Approximate values from a learned model for known or invented materials (not calculations).

According to ML-r2SCAN, Cu9LaY2 in R-3m, no. 166 has an absorptive part of the interband relative permittivity at 1.25 eV of 30.2.
At the ML-r2SCAN level, Ir3Cr2C in P63mc, no. 186 shows an optical reflectivity R at 633 nm of 62.0 %.